Lu3Si5/InGaP2 (001) interface; ML-r2SCAN meta-GGA; interface energy -0.12 J/m²
Au2Pb on 3C-SiC(001); ML-r2SCAN meta-GGA; interface energy 1.13 J/m²
NiBi2/AlN (0001) interface; ML-r2SCAN meta-GGA; interface energy 2.01 J/m²
PdPb2/AlSb (001) interface; ML-r2SCAN meta-GGA; interface energy 0.43 J/m²
CaSi/Ga2AsP (001) interface; ML-r2SCAN meta-GGA; interface energy -0.43 J/m²
Hf2Cu/3C-SiC (001) interface; ML-r2SCAN meta-GGA; interface energy 1.23 J/m²
Y2Au/O-terminated diamond (001) interface; ML-r2SCAN meta-GGA; interface energy -6.24 J/m²
C49-TiSi2 on InAlP2(001); ML-r2SCAN meta-GGA; interface energy 0.50 J/m²